These calculated values have been blurred a little, so none is exact

{"compound": "cubic Y2O3", "system": "zirconium in place of one yttrium atom beside a Zr_Y substitution", "method": "approximate HSE06", "binding energy (Fermi level at the host's own trapped hole's level) [eV]": -0.23}
{"compound": "HfZrO4", "space_group": "Pc", "system": "lanthanum atom occupying a zirconium site next to tantalum on the hafnium site, an ordered alloy", "method": "approximate HSE06", "remark": "some electrons of La_Zr–Ta_Hf(-4) may be the host's own; some electrons of Ta_Hf(-3) may be the host's own", "energy gain upon La_Zr(-1) + Ta_Hf(-3) → La_Zr–Ta_Hf(-4) [eV]": 0.43}
{"compound": "cubic In2O3", "system": "first-neighbour pair formed by Ti at a site normally held by In and Ge substituting for In", "method": "approximate HSE06", "equilibrium binding energy at the conduction band's bottom [eV]": 0.37}
{"compound": "β-Si3N4", "system": "C substituting for N paired with the Al_Si substitutional defect at nearest-neighbour distance", "method": "approximate HSE06", "binding energy (positive if they attract) (Al_Si(-1) + C_N(-1) → Al_Si–C_N(-2)) [eV]": -1.13}